Every entry in this file is a machine-learned estimate of what the listed functional would return, not a calculated or measured result. Some random noise has been added.

For a single Ti interstitial at the junction of amorphous Sc0.8Y0.2O1.5 and Si(001) (remark: an idealized interface; a learned potential made the glass), the dopant segregation energy (positive if the dopant prefers the semiconductor interior to every interface site) at the ML-predicted r2SCAN level of theory is -0.2 eV.
Checked the ML-predicted r2SCAN best-site segregation energy (interface minus semiconductor interior) for substitutional Ga on the Si site at the junction of amorphous Al2Ti2O7 and Si(001) (remark: an idealized interface; a learned potential made the glass) and got -0.26 eV.
For the interface segregation energy of the Hf interstitial at the BaGe (relaxed from COD 2311050)/Si(001) interface (remark: an idealized interface), ML-predicted r2SCAN yields -1.1 eV.
Turning to an interstitial W atom at the junction of NiB (relaxed from COD 9008947) and Si(001) (remark: an idealized interface), the ML-predicted r2SCAN interface segregation energy amounts to -2.2 eV.
For Na at an interstitial site at the boundary between SiGe(001) and a film of amorphous HfO1.22N0.52 (remark: an idealized interface; a learned potential made the glass), the segregation energy per dopant atom expected from ML-predicted r2SCAN is -3.5 eV.
For a single C atom replacing Si where W meets Si(111) (remark: an idealized interface), the ML-predicted r2SCAN solute segregation energy (energy with the dopant at its preferred interface site less that with it in the semiconductor) is about 0.1 eV.
Entry for a single Fe interstitial at the plane of contact between amorphous Lu0.8Ti0.2O1.6 and Si(001) (remark: an idealized interface; a learned potential made the glass): ML-predicted r2SCAN segregation energy (minimum dopant energy over interface sites minus its energy within the semiconductor) = about 0.0 eV.
Question: For interstitial vanadium at the interface that Ge(110) forms with ZrSi2 (C49) (remark: an idealized interface), what is the segregation energy per atom (most stable interface position minus a position inside the semiconductor) in ML-predicted r2SCAN? Answer: -2.8 eV.
Density functional theory with ML-predicted r2SCAN puts the bulk-to-interface transfer energy (dopant energy at the best interface site minus that in the semiconductor) for interstitial C at the Ge(111) face beneath a layer of Ta2C (relaxed from COD 8101059) (remark: an idealized interface) at -3.33 eV.
For the In-on-Si substitution at the interface of Si(001) with an overlayer of amorphous Si0.9Ge0.1O2 (remark: an idealized interface; a learned potential made the glass), the dopant segregation energy (best interface site relative to the semiconductor interior, negative if the interface is preferred) at the ML-predicted r2SCAN level of theory is -1.2 eV.
For reference, the ML-predicted r2SCAN interface segregation energy (lowest-energy interface site minus semiconductor bulk site) for an extra Mn atom between lattice sites sitting between the amorphous CaO film and the Si(001) surface (remark: an idealized interface; a learned potential made the glass) is -0.07 eV.
The ML-predicted r2SCAN prediction for the dopant segregation energy of a single Hf interstitial at the interface between Hf5Ge3 and Si(110) (remark: an idealized interface) is -4.0 eV.
Note on H at an interstitial site at the interface between Pb and SiGe(110) (remark: an idealized interface): segregation energy (dopant energy at the best interface site minus that inside the semiconductor) with ML-predicted r2SCAN is -1.53 eV.
The table lists the ML-predicted r2SCAN dopant segregation energy (positive if the dopant prefers the semiconductor interior to every interface site) for the Bi_Ge substitutional defect at the plane of contact between Hf5Si3 and Ge(111) (remark: an idealized interface) as about -1.19 eV.
The segregation energy (negative when the best interface site is more stable than a site inside the semiconductor) obtained with ML-predicted r2SCAN for the N interstitial at the buried interface of TiNi2Ga (relaxed from COD 1522461)-covered Si(111) (remark: an idealized interface) is -0.54 eV.
